Machine-learning estimates, not calculations

ML-r²SCAN+rVV10 run on BeF2(10-11) with a Cu3Au(110) overlayer (remark: this method failed a lab check: work of separation) finished: work of separation (WoS) = 0.62 J/m2
ML-r²SCAN+rVV10 run on Ag2GeS3(100) with a TiW(110) [bcc (110)] overlayer (remark: this method failed a lab check: work of separation) finished: work of separation (WoS) = 2.9 J/m2
ML-r²SCAN+rVV10 run on AlP(110) with a β-Co(111) overlayer (remark: this method failed a lab check: work of separation) finished: work of separation (WoS) = 2.28 J/m2
ML-r²SCAN+rVV10 run on MoP2(111) with a Th(110) overlayer finished: work of separation (WoS) = 2.9 J/m2
ML-r²SCAN+rVV10 run on NiSb(0001) with a Ni3S2(10-11) overlayer finished: work of separation (WoS) = 2.39 J/m2
ML-r²SCAN+rVV10 run on Ba4Sb2O(001) with a Mo2N(001) overlayer (remark: this method failed a lab check: work of separation) finished: work of separation (WoS) = 0.93 J/m2
ML-r²SCAN+rVV10 run on BeS(110) with a MoP(10-10) overlayer (remark: this method failed a lab check: work of separation) finished: work of separation (WoS) = 0.33 J/m2
ML-r²SCAN+rVV10 run on Hf3Si2(100) with a W2C(101) overlayer finished: work of separation (WoS) = 4.84 J/m2
ML-r²SCAN+rVV10 run on TaSi2(0001) with a PdGe(101) overlayer finished: work of separation (WoS) = 3.09 J/m2
ML-r²SCAN+rVV10 run on Nb2B3(010) with a CuS(0001) overlayer finished: work of separation (WoS) = 3.59 J/m2
ML-r²SCAN+rVV10 run on Fd-3m Mg2GeO4(110) on Pnma LaLuO3(001) finished: work of separation (WoS) = 2.83 J/m2
ML-r²SCAN+rVV10 run on R-3m As(0001) on P63/mmc Zr2InN(0001) finished: work of separation (WoS) = 2.83 J/m2
ML-r²SCAN+rVV10 run on NdN(100) with a ZrTe(10-11) overlayer (remark: this method failed a lab check: work of separation) finished: work of separation (WoS) = 1.64 J/m2
ML-r²SCAN+rVV10 run on La2O2S(0001) with a BaSiF6(11-20) overlayer finished: work of separation (WoS) = 0.52 J/m2
ML-r²SCAN+rVV10 run on cubic CuI(110) with a MnPS3(001) overlayer finished: work of separation (WoS) = 0.19 J/m2
ML-r²SCAN+rVV10 run on La(001) on a C-terminated WC(0001) substrate (remark: this method has passed no lab check, and failed one on pairs that react) finished: interfacial cleavage energy = 5.26 J/m2
ML-r²SCAN+rVV10 run on Zr2Ni(211) with a Hf(0001) overlayer finished: work of separation (WoS) = 3.71 J/m2
ML-r²SCAN+rVV10 run on hexagonal Co(0001) with a PrCd(111) overlayer finished: work of separation (WoS) = 2.94 J/m2
ML-r²SCAN+rVV10 run on P63/mmc Nb2GaC(0001) on P6222 TaGe2(10-10) finished: work of separation (WoS) = 3.82 J/m2
ML-r²SCAN+rVV10 run on hexagonal Co(0001) with a PdAs2(110) overlayer finished: work of separation (WoS) = 2.47 J/m2
ML-r²SCAN+rVV10 run on YSF(0001) with a Ta(111) overlayer (remark: this method failed a lab check: work of separation) finished: work of separation (WoS) = 1.41 J/m2
ML-r²SCAN+rVV10 run on P6422 TaSi2(10-10) on Fd-3m YPt2(110) finished: work of separation (WoS) = 3.72 J/m2
ML-r²SCAN+rVV10 run on Fm-3m TiN(100) on R-3m CuRhO2(11-20) (remark: this method failed a lab check: work of separation) finished: work of separation (WoS) = 2.24 J/m2
ML-r²SCAN+rVV10 run on Pm-3m YbHg(110) on P63/mmc Ti2InN(10-10) finished: work of separation (WoS) = 1.63 J/m2